Within ML-r2SCAN+rVV10, AcGe2(10-10) (space group P6/mmm, hexagonal) is found to have a surface energy σ of 0.78 J m-2.
Within ML-HSE06, Al4WSi5O18 (space group P1) is found to have a predicted bandgap energy of 2.51 eV.
Within ML-r2SCAN, TaFeWZn (space group F-43m, cubic) is found to have a heat of formation of 0.15 eV per atom.
RaIn4Se7(110) (space group Pmn21, orthorhombic) was studied in ML-r2SCAN, where its surface energy σ equals 0.38 J m-2.